formula & space group & theory & remark & result \\
\hline
Zr11CrO24 & P1 & ML-r2SCAN+U and HSE06 & - & longitudinal piezoelectric g constant maximised over direction 24 mV m/N \\
Al₂TiBi & P4/mmm, No. 123 & ML-r2SCAN+rVV10 & - & absorptive part of the interband relative permittivity at 1.5 eV 26 \\
amorphous Fe58B22P20 & - & ML-r²SCAN & a learned potential made the glass & mean coordination number (MCN) 11 \\
Ta₃Fe₄CoRu₄Rh₄ & Pc, No. 7 & ML-r²SCAN & - & reflectivity at 450 nm 59 % \\
Sr4Ag2In & R-3m & ML-r²SCAN & - & volume-specific absorption cross-section σ_abs/V of a small sphere in H₂O (700–1350 nm) 6.1 μm²/μm³ \\
LaZrFe₂Ga₂ & P3̄m1, No. 164 & ML-r²SCAN & - & absorptive part of the interband relative permittivity at 0.5 eV 56 \\
FeSiTe2Pd4Rh & Pmma & ML-r²SCAN & - & R at the reflectance dip 50 % \\
Co₅Ag₅Ir₃C₂S₂₀ & Imma, No. 74 & ML-r²SCAN & - & elastic stiffness C66 33 GPa \\
Sr₂SThO₆ & P2₁/c, No. 14 & ML-HSE06 & - & predicted minimum direct band gap 4.7 eV \\
C₁₂H₁₂Dy₂Br₂O₁₆ & P1̄, No. 2 & ML-r2SCAN+rVV10 & - & m_h* (DOS) 8 m₀ \\
LaMgY₃O₇ & Cmme, No. 67 & ML-r²SCAN & - & mean polar LO phonon energy 61 meV \\
Ru₃ZnGe & R3̄m, No. 166 & ML-r²SCAN & - & density of states at the Fermi energy 0.7 per eV per atom \\